Machine-learning estimates, not calculations

Calculations on a Sc-on-Ga substitution next to a vacant As site in zinc-blende GaAs (F-43m, cubic) with ML-HSE06 yield an association energy (Fermi energy at the valence band edge, energy released on pairing) of 0.37 eV. With ML-predicted HSE06, we obtain for W on Hf's site next to interstitial Cu in monoclinic HfO2 (P21/c) an association energy (W_Hf²⁺ + Cu_i⁺ → (W_Hf-Cu_i)³⁺, energy released on pairing) of -0.03 eV.